Surrogate-model predictions

formula & theory & remark & result \\
\hline
TiC(100) on PtGe(011) & ML-r2SCAN+rVV10 & - & work of separation per unit area 1.7 J m-2 \\
Na(110) on LaCuOSe(102) & ML-r2SCAN+rVV10 & this method failed a lab check: work of separation & work of separation per unit area 0.6 J m-2 \\
Cr$_5$B$_3$(112) on ZrSi(001) & ML-r2SCAN+rVV10 & - & work of separation per unit area 3.9 J m-2 \\
Fm-3m ZrN(100) on Fm-3m DyH2(110) & ML-r2SCAN+rVV10 & - & work of separation per unit area 1.5 J m-2 \\
PtS(112) on Ba$_4$As$_2$O(001) & ML-r2SCAN+rVV10 & - & work of separation per unit area 1.8 J m-2 \\
Tl(0001) on InGaAs$_2$(001) [zincblende (100)] & ML-r2SCAN+rVV10 & this method failed a lab check: work of separation & work of separation per unit area 0.7 J m-2 \\
ZrCoBi(110) on La$_2$Zr$_2$O$_7$(110) & ML-r2SCAN+rVV10 & - & work of separation per unit area 1.1 J m-2 \\
LaTe(100) on Mg(0001) & ML-r2SCAN+rVV10 & - & work of separation per unit area 0.8 J m-2 \\
Ti(10$\bar{1}$0) on Mo(100) & ML-r2SCAN+rVV10 & - & work of separation per unit area 5.2 J m-2 \\
TaO$_2$(101) on Ba$_3$SiO$_5$(110) & ML-r2SCAN+rVV10 & this method failed a lab check: work of separation & work of separation per unit area 2.4 J m-2 \\
CdO(100) on Ba$_2$ZnSb$_2$(010) & ML-r2SCAN+rVV10 & - & work of separation per unit area 0.9 J m-2 \\
K$_2$SnCl$_6$(110) on GdScO$_3$(001) & ML-r2SCAN+rVV10 & - & work of separation per unit area 1.2 J m-2 \\
Au(111)/TiSi-terminated Ti$_5$Si$_3$(0001) (Mn5Si3 type) & ML-r2SCAN+rVV10 & this method has passed no lab check, and failed one on pairs that react & interface separation energy 2.6 J m-2 \\
Ti$_3$B$_4$(001) on InTe(100) & ML-r2SCAN+rVV10 & - & work of separation per unit area 2.1 J m-2 \\
YPt$_2$(100) on TiSe(10$\bar{1}$0) & ML-r2SCAN+rVV10 & - & work of separation per unit area 1.9 J m-2 \\
TaB(001) on CuRhO$_2$(01$\bar{1}$2) & ML-r2SCAN+rVV10 & this method failed a lab check: work of separation & work of separation per unit area 3.6 J m-2 \\